Machine-learning estimates, not calculations

Within estimated r2SCAN+rVV10, hexagonal AuSn(10-10) on a tetragonal La₂O₂Te(101) substrate (remark: this method failed a lab check: work of separation) is found to have a work of separation of 0.78 J/m^2.

Within estimated r2SCAN+rVV10, body-centered cubic Na(111) on a tetragonal NbP(101) substrate is found to have a work of separation of 1.78 J/m^2.

Within estimated r2SCAN+rVV10, cubic LaRh₂(110) on a tetragonal TiH₂(101) substrate is found to have a work of separation of 2.79 J/m^2.

rhombohedral NaYS₂(10-11) on a trigonal TiS₂(0001) substrate was studied in estimated r2SCAN+rVV10, where its work of separation equals 0.28 J/m^2.

cubic YN(100) on a chalcopyrite CaGeN₂(001) substrate was studied in estimated r2SCAN+rVV10, where its work of separation equals 0.97 J/m^2.

Within estimated r2SCAN+rVV10, AgMg(110) on top of CoSi₂(110) (remark: this method has passed no lab check, and failed one on pairs that react) is found to have a work of separation of 2.27 J/m^2.

Within estimated r2SCAN+rVV10, Pt₃Sn(111) on top of β-silicon nitride-structured Si₃N₄(10−10) (remark: this method failed its lab check) is found to have a work of separation of 2.15 J/m^2.

Within estimated r2SCAN+rVV10, R-3m PdCoO2(01-12) on C2/m Nb6C5(11-1) is found to have a work of separation of 2.95 J/m^2.

P4/mmm BaNb4O6(100) on Pm-3m HoMg(100) was studied in estimated r2SCAN+rVV10, where its work of separation equals 2.89 J/m^2.

body-centered cubic Nb(110) on a hexagonal BaAgP(10-10) substrate was studied in estimated r2SCAN+rVV10 (remark: this method failed a lab check: work of separation), where its work of separation equals 2 J/m^2.

Pnma Cr3C2(101) on P63/mmc Mg(0001) was studied in estimated r2SCAN+rVV10, where its work of separation equals 2.41 J/m^2.

Au(001) on top of TiAl-terminated Ti₃AlN(001) was studied in estimated r2SCAN+rVV10 (remark: this method has passed no lab check, and failed one on pairs that react), where its work of separation equals 3.18 J/m^2.